- film of Fe(110) on MgCO3(10−14) (calcite structure): ML-r2SCAN+rVV10 with HSE06 band edges n-type barrier height 2.51 eV
- film of NiAl(110) on K-terminated KMgF3(001) (cubic perovskite structure): ML-r2SCAN+rVV10 with HSE06 band edges n-type barrier height 4.36 eV